Compound  Symmetry  Case  Theory  RPBE-calculated adsorption energy E_ads for CO [eV]
AlHf  No. 63  (112) surface  ML-RPBE  -2.01